Learned estimates of DFT results for possibly hypothetical materials (not first-principles results).

[ML-DD-r²SCANH] NaGdSe2 (R-3m, No. 166): DD-r²SCANH direct–fundamental gap difference Eg,dir − Eg = 0.600 eV
[ML-DD-r²SCANH] Zn3Al14O24 (Cm, No. 8): DD-r²SCANH direct–fundamental gap difference Eg,dir − Eg = 0.027 eV
[ML-DD-r²SCANH with spin-orbit coupling] La2Dy2Mo3Cl2O14 (P-1, No. 2) (remark: 4f levels left out): DD-r²SCANH direct–fundamental gap difference Eg,dir − Eg = 0.019 eV
[ML-DD-r²SCANH with spin-orbit coupling] Ta2Sb4Ru3Se3S10 (P21/c, No. 14): DD-r²SCANH direct–fundamental gap difference Eg,dir − Eg = 0.076 eV
[ML-DD-r²SCANH] Ca3SiO5 (tricalcium silicate) (P63mc, No. 186): DD-r²SCANH direct–fundamental gap difference Eg,dir − Eg = 0.000 eV
[ML-DD-r²SCANH with spin-orbit coupling] C20H20Br4O8 (P-1, No. 2): DD-r²SCANH direct–fundamental gap difference Eg,dir − Eg = 0.060 eV
[ML-DD-r²SCANH with spin-orbit coupling] MgZnBe2O4 (Pc, No. 7): DD-r²SCANH direct–fundamental gap difference Eg,dir − Eg = 0.016 eV
[ML-DD-r²SCANH with spin-orbit coupling] Sr8MgMn3Ge8O4S24 (I-4, No. 82): DD-r²SCANH direct–fundamental gap difference Eg,dir − Eg = 0.010 eV
[ML-DD-r²SCANH with spin-orbit coupling] Cu2GaBSe4 (I-4, No. 82): DD-r²SCANH direct–fundamental gap difference Eg,dir − Eg = 0.000 eV
[ML-DD-r²SCANH with spin-orbit coupling] CuGaV2O8 (C2/c, No. 15): DD-r²SCANH direct–fundamental gap difference Eg,dir − Eg = 0.035 eV
[ML-DD-r²SCANH with spin-orbit coupling] As2O5 (arsenic pentoxide) (Pmmn, No. 59): DD-r²SCANH direct–fundamental gap difference Eg,dir − Eg = 0.029 eV
[ML-DD-r²SCANH with spin-orbit coupling] CaZrN2 (P4/nmm): DD-r²SCANH direct–fundamental gap difference Eg,dir − Eg = 0.008 eV
[ML-DD-r²SCANH with spin-orbit coupling] Ca19Cd2SeO20 (P1): DD-r²SCANH direct–fundamental gap difference Eg,dir − Eg = 0.036 eV
[ML-DD-r²SCANH with spin-orbit coupling] Ca5O4Te (Cmmm, No. 65): DD-r²SCANH direct–fundamental gap difference Eg,dir − Eg = 0.029 eV
[ML-DD-r²SCANH with spin-orbit coupling] UCoCu3B2AsO12 (P-1): DD-r²SCANH direct–fundamental gap difference Eg,dir − Eg = 0.036 eV
[ML-DD-r²SCANH] α-zinc orthovanadate: DD-r²SCANH direct–fundamental gap difference Eg,dir − Eg = 0.038 eV